Approximate values from a learned model for known or invented materials

Compound; Space group; Case; Method; Result
K2PdCl2F4; I4/mmm; -; ML-r2SCAN and HSE06; total (electronic + ionic) dielectric constant 6.8
triclinic Na₂Ba₄Sn₇Sb₂O₂₄; No. 2; temperature: 300; ML-DFT (r2SCAN); isotropic average of the lattice thermal conductivity tensor at room temperature without isotopic disorder (phonon Boltzmann equation, r2SCAN meta-GGA) 2.93 W/(m K)